ML estimates (not first-principles results).

[ML-r2SCAN with spin–orbit coupling] Sr2GeF8 (C2/m, no. 12): VB spin-splitting coefficient α = 0.0000 eV Å
[ML-r2SCAN with spin–orbit coupling] RbSbSeS (P-1, no. 2): VB spin-splitting coefficient α = 0.0000 eV Å
[ML-r2SCAN with spin–orbit coupling] Y2Sr2Se5 (Pnma, no. 62): VB spin-splitting coefficient α = 0.0000 eV Å
[ML-r2SCAN with spin–orbit coupling] Rb4K2Be2O5 (C2/m): VB spin-splitting coefficient α = 0.0000 eV Å